Q: What does ML-DFT-r2SCAN give for Y2Cd (P63/mmc)?
A: The formation energy is -0.3 eV/atom.